ML estimates for materials that may not exist:

With ML-HSE06 hybrid DFT, we obtain for Be<sub>2</sub>InSb<sub>2</sub>F (P2<sub>1</sub>2<sub>1</sub>2<sub>1</sub>) an estimated band-gap energy of 0.9 eV. With ML-r²SCAN with hybrid band edges, we obtain for amorphous Ta2O5 on GaN (remark: a learned potential made the glass; this method failed a lab check) a conduction band offset E<sub>c</sub>(Ta<sub>2</sub>O<sub>5</sub>) − E<sub>c</sub>(GaN) of 1.3 eV. Calculations on La<sub>2</sub>Cu<sub>5</sub>Be<sub>2</sub>Zn<sub>3</sub> (C2/m) with ML-r²SCAN, quasi-harmonic to first order yield a direction-averaged linear expansion coefficient α<sub>L</sub>(300 K) computed with the r2SCAN functional of 15 ppm/°C. With ML-r²SCAN+U, we obtain for the (110) surface plane of Ni<sub>4</sub>V<sub>9</sub>O<sub>27</sub> (P1) (from the bulk band edges) a valence band maximum below the vacuum level of 7.7 eV. With ML-r²SCAN with hybrid band edges, we obtain for a-Zr<sub>0.6</sub>Al<sub>0.4</sub>O<sub>1.8</sub>/Si (remark: a learned potential made the glass; this method failed a lab check) a conduction band offset E<sub>c</sub>(Zr<sub>0.6</sub>Al<sub>0.4</sub>O<sub>1.8</sub>) − E<sub>c</sub>(Si) of 1.3 eV. Calculations on amorphous Si0.9Ga0.1O1.67N0.19 on InP with ML-r²SCAN with hybrid band edges (remark: a learned potential made the glass; this method failed a lab check) yield a conduction band offset E<sub>c</sub>(Si<sub>0.9</sub>Ga<sub>0.1</sub>O<sub>1.67</sub>N<sub>0.19</sub>) − E<sub>c</sub>(InP) of 3.9 eV. With ML-r²SCAN+rVV10 with HSE06 band edges, we obtain for Cmce LaOS(201) on Pm-3m BaSnO3(100) a valence band offset E<sub>v</sub>(LaOS) − E<sub>v</sub>(BaSnO<sub>3</sub>) of 2.6 eV. With ML-r²SCAN+rVV10, without spin-orbit coupling, averaged at 300 K, over all directions, we obtain for Cs<sub>3</sub>CuCl<sub>2</sub> (P-3m1) a ⟨m<sub>h</sub>*⟩ of 7 m0. Calculations on the W<sub>2</sub>B/c-BN(110) contact with ML-r²SCAN with HSE06 band edges (remark: this method failed a lab check) yield an n-type barrier height of 3.0 eV. Calculations on Zn and Cd on each other's sites in Ba4Zn2Cd4Te5Se5 (P21) (charge: 0) with ML-r2SCAN meta-GGA yield an energy required to interchange two atoms on nearby lattice sites of 0.0 eV. Calculations on gallium orthotantalate (GaTaO<sub>4</sub>) (P2/c) with ML-r²SCAN, quasi-harmonic to first order yield a direction-averaged linear expansion coefficient α<sub>L</sub>(300 K) computed with the r2SCAN functional of 5 ppm/°C. With ML-r²SCAN+U, we obtain for ZrV<sub>4</sub>NiO<sub>12</sub> (P2<sub>1</sub>/m) a CBM effective mass of 7 m0. Calculations on ordered In<sub>4</sub>Sn<sub>0.875</sub>Ge<sub>0.125</sub> (I4/m) with ML-r2SCAN meta-GGA yield a bulk resistivity at room temperature of 35 micro-ohm cm. Calculations on Hf<sub>3</sub>Zr<sub>2</sub>Ta<sub>18</sub>Pt (P-3m1) with ML-r2SCAN meta-GGA yield a ħω_p of 4.4 eV. Calculations on Ga(010) on ZnO(11−20) (wurtzite structure) with ML-r²SCAN+rVV10 (remark: this method failed a lab check) yield a work of interfacial separation per unit area of 1.3 J/m2. Calculations on the (11-20) surface plane of Sc<sub>7</sub>MnAs<sub>3</sub> (R3m) with ML-r2SCAN meta-GGA yield a surface energy of 1.2 J/m2.